| compound | functional | remark | result |
|---|---|---|---|
| Fm-3m LiBr(100)/P-3m1 BaMg2Bi2(0001) interface | ML-r2SCAN+rVV10 | this method failed a lab check | W_sep 0.39 J/m^2 |
| amorphous Al61Si19Ba20 oxide | ML-r2SCAN+rVV10 | a learned potential made the glass | E-modulus 81 GPa |